# Surrogate-model predictions for known or invented materials

junction between Zn0.875Mg0.125S0.4375Se0.3125Te0.25 and Al0.5625In0.4375As, pseudomorphic on GaP(001); ML-HSE06+SOC (remark: this method failed a lab check); electron barrier from Zn0.875Mg0.125S0.4375Se0.3125Te0.25 into In0.4375Al0.5625As -0.23 eV
junction between Zn0.625Mg0.375O and GaN, pseudomorphic on GaN(0001); ML-HSE06+SOC (remark: this method failed a lab check); electron barrier from Mg0.375Zn0.625O into GaN -0.18 eV
In0.625Ga0.375Sb/Al0.5Ga0.5Sb on In0.125Al0.875Sb(001); ML-HSE06+SOC (remark: this method failed a lab check); electron barrier from In0.625Ga0.375Sb into Al0.5Ga0.5Sb 0.55 eV
junction between AlSb0.1875As0.8125 and Hg0.3125Mg0.6875S0.5Se0.5, pseudomorphic on InP(001); ML-HSE06+SOC (remark: this method failed a lab check); electron barrier from AlAs0.8125Sb0.1875 into Hg0.3125Mg0.6875S0.5Se0.5 -0.59 eV
junction between Ge0.25Si0.75 and Ge0.5Si0.5, pseudomorphic on Si0.75Ge0.25(001); ML-HSE06+SOC (remark: this method failed a lab check); electron barrier from Si0.75Ge0.25 into Si0.5Ge0.5 0.14 eV
Al0.1875Ga0.8125As/AlAs0.875P0.125 on Al0.6875Ga0.3125As(001); ML-HSE06+SOC (remark: this method failed a lab check); electron barrier from Al0.1875Ga0.8125As into AlAs0.875P0.125 -0.07 eV
Cd0.4375Mg0.5625S0.875Te0.125/GaAs0.5625Sb0.4375 on InP(001); ML-HSE06+SOC (remark: this method failed a lab check); electron barrier from Cd0.4375Mg0.5625S0.875Te0.125 into GaAs0.5625Sb0.4375 -0.12 eV
InAs0.9375Sb0.0625/In0.125Al0.875As0.375Sb0.625 on InSb(110); ML-HSE06+SOC (remark: this method failed a lab check); electron barrier from InAs0.9375Sb0.0625 into In0.125Al0.875As0.375Sb0.625 1.20 eV
junction between Ga0.6875In0.3125As and InP, pseudomorphic on Ge(110); ML-HSE06+SOC (remark: this method failed a lab check); electron barrier from In0.3125Ga0.6875As into InP 0.10 eV
junction between Al0.125Ga0.875As0.5625Sb0.4375 and Al0.1875In0.8125As, pseudomorphic on InP(110); ML-HSE06+SOC (remark: this method failed a lab check); electron barrier from Al0.125Ga0.875As0.5625Sb0.4375 into In0.8125Al0.1875As -0.34 eV
junction between Cd0.5Zn0.5Se and Al0.75In0.25P, pseudomorphic on InP(001); ML-HSE06+SOC (remark: this method failed a lab check); electron barrier from Zn0.5Cd0.5Se into In0.25Al0.75P 0.31 eV
Si0.375Ge0.5Sn0.125/Si0.75Ge0.25 on Si0.25Ge0.75(001); ML-HSE06+SOC (remark: this method failed a lab check); electron barrier from Si0.375Ge0.5Sn0.125 into Si0.75Ge0.25 -0.42 eV
Cd0.0625Zn0.9375O/Al0.0625Ga0.9375N on GaN(0001); ML-HSE06+SOC (remark: this method failed a lab check); electron barrier from Cd0.0625Zn0.9375O into Al0.0625Ga0.9375N 0.60 eV
junction between Ge0.21875Si0.78125 and Cd0.5Zn0.5S, pseudomorphic on GaP(001); ML-HSE06+SOC (remark: this method failed a lab check); electron barrier from Si0.78125Ge0.21875 into Zn0.5Cd0.5S -0.05 eV
junction between GaP0.5As0.5 and Si, pseudomorphic on Si0.34375Ge0.65625(001); ML-HSE06+SOC (remark: this method failed a lab check); electron barrier from GaAs0.5P0.5 into Si -0.82 eV
junction between Al0.75In0.25As and Ga0.625In0.375As, pseudomorphic on GaAs(001); ML-HSE06+SOC (remark: this method failed a lab check); electron barrier from In0.25Al0.75As into In0.375Ga0.625As -0.52 eV
junction between In0.75Al0.1875Ga0.0625As0.625Sb0.375 and Zn0.5Mg0.5Se0.625Te0.375, pseudomorphic on Zn0.25Cd0.75Se(001); ML-HSE06+SOC (remark: this method failed a lab check); electron barrier from In0.75Al0.1875Ga0.0625As0.625Sb0.375 into Zn0.5Mg0.5Se0.625Te0.375 0.70 eV
junction between Ga0.625In0.375As and Ga0.4375In0.5625P, pseudomorphic on Ge(001); ML-HSE06+SOC (remark: this method failed a lab check); electron barrier from In0.375Ga0.625As into In0.5625Ga0.4375P 0.44 eV
junction between In0.125Al0.875As0.25Sb0.75 and Ga0.8125Al0.1875Sb, pseudomorphic on Al0.1875Ga0.8125Sb(110); ML-HSE06+SOC (remark: this method failed a lab check); electron barrier from In0.125Al0.875As0.25Sb0.75 into Al0.1875Ga0.8125Sb -0.27 eV
junction between In0.3125Al0.125Ga0.5625N and Mg0.0625Cd0.125Zn0.8125O, pseudomorphic on ZnO(0001); ML-HSE06+SOC (remark: this method failed a lab check); electron barrier from In0.3125Al0.125Ga0.5625N into Mg0.0625Cd0.125Zn0.8125O 0.06 eV
junction between Mg0.1875Zn0.8125Te and GaSb, pseudomorphic on AlSb(001); ML-HSE06+SOC (remark: this method failed a lab check); electron barrier from Zn0.8125Mg0.1875Te into GaSb -0.66 eV
junction between In0.6875Al0.25Ga0.0625As and Cd0.375Hg0.625Se, pseudomorphic on In0.375Ga0.625Sb(001); ML-HSE06+SOC (remark: this method failed a lab check); electron barrier from In0.6875Al0.25Ga0.0625As into Hg0.625Cd0.375Se -0.53 eV
In0.3125Ga0.6875Sb/In0.625Ga0.375Sb on In0.25Al0.75Sb(001); ML-HSE06+SOC (remark: this method failed a lab check); electron barrier from In0.3125Ga0.6875Sb into In0.625Ga0.375Sb -0.01 eV
junction between Ge0.84375Si0.15625 and Ge0.46875Si0.53125, pseudomorphic on Ge(110); ML-HSE06+SOC (remark: this method failed a lab check); electron barrier from Si0.15625Ge0.84375 into Si0.53125Ge0.46875 -0.17 eV